Output of a DFT surrogate for known or invented materials (not simulated directly):

According to ML-r2SCAN+rVV10, the TiTl2Sn3Te6S5 (110) surface in C2/c has a γ_surf of 0.3 J/m².